| formula | symmetry | system | functional | remark | result |
|---|---|---|---|---|---|
| Cu9Ag2Pt2Au3 | P4/mmm | (113) surface | ML-r²SCAN | - | E_vac − EF 4.86 eV |
| a-Ge₃₉P₂₂Te₂₁Se₁₈ | - | - | ML-r²SCAN+rVV10 | a learned potential made the glass | ΔE_form 0.05 eV atom⁻¹ |